Estimates for ideal, clean interfaces

diyttrium carbide (0001) [R-3m] deposited on hafnium disilicide (010) [Cmcm] | ML-estimated r²SCAN+rVV10 | W$_{sep}$: 3.46 J/m^2
Ba$_{2}$ZnBi$_{2}$ (010) [Ibam] deposited on Y$_{3}$TaO$_{7}$ (010) [C222$_{1}$] | ML-estimated r²SCAN+rVV10 | W$_{sep}$: 0.78 J/m^2
Fm-3m NdSe(100) on P63/mmc PtSn(10-10) | ML-estimated r²SCAN+rVV10 | W$_{sep}$: 1.5 J/m^2
cobalt disilicide (111) [Fm-3m] deposited on HfRu (110) [Pm-3m] | ML-estimated r²SCAN+rVV10 | W$_{sep}$: 4.08 J/m^2
niobium nitride (10-10) [P-6m2] deposited on iron(II,III) oxide (100) [Fd-3m] | ML-estimated r²SCAN+rVV10 | W$_{sep}$: 2.66 J/m^2
Fm-3m HoTe(100) on P63/mmc WS2(0001) | ML-estimated r²SCAN+rVV10 (remark: this method failed a lab check: work of separation) | W$_{sep}$: 0.57 J/m^2
aluminum (001)/MoN-terminated molybdenum mononitride (11−20) (δ-MoN type) interface | ML-estimated r²SCAN+rVV10 (remark: this method has passed no lab check, and failed one on pairs that react) | W$_{sep}$: 3.31 J/m^2
P-6m2 GaSe(0001) on P41212 TeO2(110) | ML-estimated r²SCAN+rVV10 | W$_{sep}$: 0.21 J/m^2